Output of a DFT surrogate for known or invented materials

[ML-r2SCAN] AgSc2 (Immm), (010) surface: work function = 3.6 eV
[ML-r2SCAN] In₃SbSe₆ (P1̄): high-frequency dielectric constant ε∞ (r2SCAN) = 9